Surrogate-model predictions

Compound & Functional & Remark & Work of separation (WoS) [J/m²] \\
\hline
cubic RuAl(110) with a tetragonal Ta2Ni(110) overlayer & estimated r²SCAN+rVV10 & - & 5 \\
hexagonal Hf5Ge3(10-10) with a cubic Fe(110) overlayer & estimated r²SCAN+rVV10 & - & 4.2 \\
monoclinic Nb2Se(100) with an orthorhombic FeAl6(001) overlayer & estimated r²SCAN+rVV10 & - & 1.9 \\
orthorhombic MoO3(100) with a L21 Co2FeAl(110) overlayer & estimated r²SCAN+rVV10 & this method failed a lab check: work of separation & 1.5 \\
Fm-3m Pd(111) on Fdd2 PdF4(010) & estimated r²SCAN+rVV10 & this method failed a lab check: work of separation & 2.1 \\
CaCu5-type YCo5(10-10) with a tetragonal MoO2(001) overlayer & estimated r²SCAN+rVV10 & - & 2.7 \\
cubic Laves phase HfMo2(111) with a hexagonal Hf(0001) overlayer & estimated r²SCAN+rVV10 & - & 6 \\
MAX-phase Zr2InN(10-10) with a hexagonal Tb(0001) overlayer & estimated r²SCAN+rVV10 & - & 2.1 \\
P4/mmm CuAu(001) on Imma Zn2SnO4(001) [spinel (100)] & estimated r²SCAN+rVV10 & this method failed a lab check: work of separation & 2 \\
monoclinic Sr2Ru3O10(100) with a monoclinic MoO2(100) overlayer & estimated r²SCAN+rVV10 & - & 1.6 \\
fcc Ac(111) with a rhombohedral Y2C(0001) overlayer & estimated r²SCAN+rVV10 & - & 1.6 \\
Pm-3m RuAl(110) on Pm-3m Ti3AlN(100) & estimated r²SCAN+rVV10 & - & 4 \\